# Learned estimates of DFT results for real and hypothetical materials

Ga(SeO4)2 (space group C2/m) / ML-r2SCAN+U+rVV10 / electron effective mass: 6 m_e
hexagonal BN(0001) covered by LaPt<sub>2</sub>(100) / ML-r2SCAN+rVV10 with HSE06 band edges (remark: this method failed a lab check) / φ<sub>Bn</sub>: 1.8 eV
CaAu10In (space group Pmmm), neutral Ca vacancy, Ca-rich / ML-r²SCAN / E<sub>form</sub>: 3.3 eV
Li2Ba6Ti16O39 (space group C2/m) / ML-r2SCAN+U / effective mass of a hole (m*<sub>h</sub>): 8 m_e
rhombohedral C<sub>9</sub>H<sub>12</sub>F<sub>9</sub>OP (space group R3c) / ML-r2SCAN+rVV10 / electron effective mass: 3 m_e
rhombohedral barium strontium antimonide Ba<sub>8</sub>SrSb<sub>6</sub>(11-20) surface (space group R-3), from the bulk band edges / ML-HSE / VBM depth below vacuum: 2.9 eV
amorphous Hf60La31Bi9 oxide / ML-r2SCAN with HSE06's shift (remark: a learned potential made the glass; this method failed a lab check) / estimated E<sub>g</sub> (Tauc): 4.5 eV
amorphous In63Sn22Te15 oxide / ML-r2SCAN+rVV10 (remark: a learned potential made the glass) / per-atom formation energy: -1.7 eV atom⁻¹
trigonal Ba<sub>3</sub>Sc<sub>6</sub>Sb<sub>3</sub>Au<sub>2</sub>C<sub>9</sub> (space group P-31m) / ML-r²SCAN / estimated bandgap: 0.0 eV
Lu3BiSe2 (space group P-3m1) / ML-r2SCAN+rVV10 / estimated bandgap: 0.0 eV
orthorhombic cesium palladium aluminum fluoride CsPdAlF<sub>6</sub> (space group Pnma) / ML-r²SCAN / effective mass of a hole (m*<sub>h</sub>): 9 m_e
tetragonal yttrium molybdenum tantalum oxide YMo<sub>2</sub>TaO<sub>8</sub> (space group I-42m) / ML-r²SCAN / formation energy from the elements: -2.7 eV atom⁻¹